Formula & Space group & Case & Theory & Remark & Result \\
\hline
Ge7 O16 Sr2 & #11 & - & ML-r2SCAN & - & high-frequency dielectric constant ε_∞ (r2SCAN) 3.26 \\
potassium tetrafluoroaluminate & #127 & - & ML-HSE06 & - & clamped-ion dielectric permittivity ε(∞) 1.92 \\
Ba6 Br8 Ca2 F24 Re3 Ti1 & #2 & - & ML-r²SCAN and r²SCAN+rVV10 & - & clamped-ion dielectric permittivity ε(∞) 2.86 \\
titanium zirconium lanthanum oxide glass (Ti₀.₄₇Zr₀.₄₅La₀.₀₈O₁.₉₆) & - & - & ML-r²SCAN+rVV10 & a learned potential made the glass & Young modulus 126 GPa \\
Ga2 Si4 W3 & #139 & - & ML-r²SCAN+rVV10 & - & estimated band gap E_g 0.00 eV \\
nickel & #213 & V_Ni×, Ni-rich & ML-r2SCAN & - & ΔE_f 1.46 eV \\
Y2O3 & C2/m & S on O's site & ML-HSE06 & further charges may be stable & (0/−1) acceptor level above the valence band 5.46 eV \\
Fm-3m Pt(111) on Pn-3m Cu2O(111) & - & - & ML-r²SCAN+rVV10 with HSE06 band edges & this method failed a lab check & electron barrier height 1.07 eV \\
La₀.₅Y₀.₅Ga₀.₅Lu₀.₅O₃/PbTi₀.₇₅Ge₀.₂₅O₃, strained to YScO₃ (001) & - & - & an ML model of a dielectric-dependent hybrid with spin–orbit coupling & this method failed a lab check & conduction band discontinuity ΔE_c (positive if higher in the second layer) -3.29 eV \\
Ge1 S6 Si2 & #1 & - & ML-HSE06 & - & formation energy from the elements -0.58 eV atom⁻¹ \\
As1 Co1 Ga1 Mn1 & #216 & - & ML-r2SCAN & - & formation energy from the elements -0.05 eV atom⁻¹ \\
C-La-Si glass (28 at.% La and 23 at.% Si, balance C, mass density 2.527 g cm⁻³) & - & - & ML-r²SCAN+rVV10 & a learned potential made the glass & energy of formation from the elements -0.21 eV atom⁻¹ \\